{"formula": "1L-MoSe₂ on a PtTe₂ electrode", "xc": "ML-r2SCAN+rVV10 with HSE06 band edges", "remark": "this method failed a lab check", "electron injection barrier [eV]": 0.62}